Machine-learning estimates, not calculations

With ML-estimated HSE06, we obtain for F interstitial migration in rutile titanium dioxide (+1 charge state) a migration barrier of 1.99 eV.
Calculations on Mo migration by the interstitial mechanism in GaP (space group F-43m) (zinc-blende, charge +4) with surrogate r2SCAN yield a migration barrier of 1.82 eV.
Calculations on As interstitial migration in diamond-cubic carbon (+3 charge state) with ML-estimated r2SCAN yield a migration barrier of 4.04 eV.
With ML-estimated HSE06, we obtain for Cu migration by the interstitial mechanism in SiC (space group P63mc) (4H, charge +2) a migration barrier of 1.81 eV.
Calculations on Br migration by the interstitial mechanism in CaF2 (space group Fm-3m) (fluorite-type, charge -1) with estimated HSE06 yield a migration barrier of 0.84 eV.
Calculations on migration of the Au_Ag–V_Ag pair in silver with ML-r2SCAN yield a migration barrier of 0.69 eV.
Calculations on Pd migration by the interstitial mechanism in HfO2 (space group P21/c) (monoclinic, charge +3) with ML-estimated r2SCAN yield a migration barrier of 3.51 eV.
Calculations on Hf interstitial migration in aluminum nitride (+2 charge state) with ML-estimated r2SCAN yield a migration barrier of 2.06 eV.